Surrogate-model predictions

ML-estimated r2SCAN+rVV10 predicts that orthorhombic TlF3(010)/trigonal Sm2O2S(01-11) has a work of separation of 1.81 J/m².
ML-estimated r2SCAN+rVV10 gives cubic NbC(100)/MgCu2-type YPt2(110) a work of separation of 2.68 J/m².
ML-estimated r2SCAN+rVV10 gives cubic PbSe(100)/high-temperature hexagonal BaAl2O4(0001) a work of separation of 1.03 J/m².
ML-estimated r2SCAN+rVV10 gives cubic YZn(110)/orthorhombic Ca3VN3(100) (remark: this method failed a lab check: work of separation) a work of separation of 1.21 J/m².
ML-estimated r2SCAN+rVV10 gives cubic Mg2Ge(111)/monoclinic In6S7(001) a work of separation of 0.59 J/m².
ML-estimated r2SCAN+rVV10 predicts that Be(0001) on YVO4(110) (zircon structure) (remark: this method failed a lab check: a work of adhesion's change between two substrates) has a work of separation of 0.96 J/m².
ML-estimated r2SCAN+rVV10 predicts that orthorhombic FeAl6(001)/tetragonal Ti5Se4(100) has a work of separation of 1.26 J/m².
ML-estimated r2SCAN+rVV10 predicts that a film of Ca(111) on sinoite-structured Si2N2O(110) (remark: this method failed its lab check) has a work of separation of 2.44 J/m².
ML-estimated r2SCAN+rVV10 predicts that orthorhombic Cu2SnTe3(101)/rhombohedral RbSmSe2(0001) (remark: this method failed a lab check: work of separation) has a work of separation of 0.27 J/m².
ML-estimated r2SCAN+rVV10 gives hexagonal Co(10-11)/hexagonal V2AlC(0001) a work of separation of 5.23 J/m².
ML-estimated r2SCAN+rVV10 predicts that orthorhombic Cu3Sn(001)/orthorhombic YGe(010) has a work of separation of 2.17 J/m².
ML-estimated r2SCAN+rVV10 predicts that full-Heusler Co2MnGe(100)/tetragonal TiAlN2(001) [rock salt (100)] has a work of separation of 4.77 J/m².
ML-estimated r2SCAN+rVV10 gives P-3m1 Ge2As2Te5(0001) on P2/c ScNbO4(010) a work of separation of 0.37 J/m².
ML-estimated r2SCAN+rVV10 predicts that a film of CuPd(110) on ζ-Fe2N-structured V2C(111) (remark: this method has passed no lab check, and failed one on pairs that react) has a work of separation of 3.54 J/m².
ML-estimated r2SCAN+rVV10 predicts that a film of Li(110) on orthorhombic perovskite-structured LaInO3(010) (remark: this method failed a lab check: a work of adhesion's change between two substrates) has a work of separation of 3.37 J/m².
ML-estimated r2SCAN+rVV10 predicts that cubic NbC(100)/tetragonal TaP(103) has a work of separation of 1.68 J/m².
ML-estimated r2SCAN+rVV10 gives cubic ThN(111)/hexagonal ZnO(0001)A (remark: this method failed a lab check: work of separation) a work of separation of 5.12 J/m².
ML-estimated r2SCAN+rVV10 predicts that hexagonal Ru(10-11)/hexagonal SrTa4O11(10-12) (remark: this method failed a lab check: work of separation) has a work of separation of 1.74 J/m².
ML-estimated r2SCAN+rVV10 gives B2 ThTe(110)/CsCl-type ErMg(111) a work of separation of 1.77 J/m².
ML-estimated r2SCAN+rVV10 gives orthorhombic ScGe2(010)/orthorhombic Pd7Se4(010) a work of separation of 2.8 J/m².
ML-estimated r2SCAN+rVV10 predicts that tetragonal Nb3Si(100)/B1 NdSb(100) has a work of separation of 2.05 J/m².
ML-estimated r2SCAN+rVV10 gives orthorhombic Rb2Se3(110)/trigonal CaMg2Sb2(0001) a work of separation of 0.38 J/m².
ML-estimated r2SCAN+rVV10 predicts that cubic TaIr3(111)/orthorhombic Cr3C2(001) has a work of separation of 5 J/m².
ML-estimated r2SCAN+rVV10 gives antifluorite K2Te(110)/antiferroelectric PbZrO3(100) a work of separation of 0.65 J/m².